# Predictions of a model fitted to DFT for real and hypothetical materials (not first-principles results)

Calculations on Cu$_2$CdSnSe$_2$S$_2$ in C2 with ML-DFT-r2SCAN yield a mean lattice thermal conductivity with one isotope of each element at 300 K by the Boltzmann equation in r2SCAN of 4.5 W/(m K).

Calculations on strontium lutetium oxide in Pnma with ML-DFT-r2SCAN yield a mean lattice thermal conductivity with one isotope of each element at 300 K by the Boltzmann equation in r2SCAN of 6.0 W/(m K).

With ML-r2SCAN+rVV10, we obtain for MgCdSn$_2$P$_4$ in I$\bar{4}$ (temperature: 300) a mean lattice thermal conductivity with one isotope of each element at 300 K by the Boltzmann equation in r2SCAN of 15.6 W/(m K).

With ML-DFT-r2SCAN, we obtain for Sr$_2$CePtS$_6$ in Fm$\bar{3}$m a mean lattice thermal conductivity with one isotope of each element at 300 K by the Boltzmann equation in r2SCAN of 2.03 W/(m K).

Calculations on CuPt$_2$SnO$_7$ in P$\bar{1}$ (temp. 300 K) with ML-r2SCAN+U+rVV10 yield an isotopically pure lattice thermal conductivity of 20.1 W/(m K).

Calculations on Sn$_3$TiO$_5$ in Pm (temp. 300 K) with ML-DFT-r2SCAN yield an isotopically pure lattice thermal conductivity of 2.17 W/(m K).

Calculations on Zn$_2$PbGeP$_4$ in I$\bar{4}$ with ML-DFT-r2SCAN yield a mean lattice thermal conductivity with one isotope of each element at 300 K by the Boltzmann equation in r2SCAN of 21.7 W/(m K).

Calculations on CaZn$_2$As$_2$ in P2/m with ML-DFT-r2SCAN yield a mean lattice thermal conductivity with one isotope of each element at 300 K by the Boltzmann equation in r2SCAN of 3.5 W/(m K).

Calculations on La4O4I3Cl in Amm2 with ML-r2SCAN+rVV10 yield a mean lattice thermal conductivity with one isotope of each element at 300 K by the Boltzmann equation in r2SCAN of 3.8 W/(m K).

Calculations on NaGaAs in C2/m (temp. 300 K) with ML-DFT-r2SCAN yield an isotopically pure lattice thermal conductivity of 3.5 W/(m K).

With ML-DFT-r2SCAN, we obtain for RbCuZnS$_2$ in Cmme (temp. 300 K) an isotopically pure lattice thermal conductivity of 1.27 W/(m K).

Calculations on YNiCuO$_6$ in P4$_2$nm (temp. 300 K) with ML-r2SCAN+U yield an isotopically pure lattice thermal conductivity of 5.8 W/(m K).